Estimates, from a fitted model

ML-estimated fundamental band gap [electron volts]:
NaRu3(TaO3)4: 1.19
Sb2SiZn: 1.18
In2LiRbSe4: 2.43
Cu2Cd0.95Mg0.05GeS4: 2.00
BaO5: 1.66
BBaKTe3: 2.00
YSe0.6S0.4BO2 [Cmc21, #36]: 3.40
Ni0.98Mg0.02O: 3.81
AsCd3O5SiTl3: 1.82
Si0.96Sn0.04As [C2/m]: 1.39
Al4As4SeZn: 2.22
NaIn0.94Ga0.06Se2 [Pc, #7]: 2.63
Ba0.9Cu0.1O: 2.48
In2S2Te: 1.98
Cu6Er2K2Se12W: 1.33
CaO6TeZn2: 3.71